Estimates, from a fitted model

For each compound: ML-estimated band gap [electron volts]; ML-estimated enthalpy of formation ΔH_f [eV/atom]; ML-estimated thermal conductivity λ [W/mK]
AuGeS4Y, 2.43 -1.0 1.16
SmGaO3, 4.94 -3.1 6.1
CsDyO2, 4.58 -3.0 2.01
Ba3Er2(AsSe4)4, 1.57 -1.0 0.64
Sb0.9Bi0.1SeBr, 1.75 -0.44 0.73
Ga1.65Sb0.35Se0.3, 0.72 -0.21 9.2
Al1.7Ga0.3S3, 3.69 -1.3 2.04
CuLi4(BO3)2, 3.15 -2.3 3.82
Li2O7Sb2Sr (Cmcm, orthorhombic), 4.02 -2.2 2.36
CsCl0.8Br0.2, 7.61 -2.3 0.73
B9O18Sr3Y, 6.65 -3.0 2.68
GdCuGeSe4, 1.55 -1.0 1.05
Cu0.92Fe0.08O, 1.50 -0.8 4.24
Mg3Y2(AsS4)4, 2.40 -0.9 1.46
Hg3I8K2, 2.54 -0.72 0.298
Co0.588Cu1.372O, 1.62 -0.67 4.82
KTb9(Cd2Se9)2, 1.92 -1.7 1.58
Cs0.3Na0.7Ag5Te3, 0.61 -0.30 0.182
Cd0.5Zn0.5S0.4Se0.6, 2.35 -0.8 3.57
Sr3N0.92O0.06Sb0.95Bi0.05, 1.10 -1.1 1.62
MgO4Sr2, 3.94 -2.7 2.39
Sb2Se3Sr2Te2, 0.91 -1.0 0.65
Cu0.9Ag0.1In5S8, 1.35 -0.70 2.77
TmFe0.4Cr0.6O3, 1.96 -3.1 3.56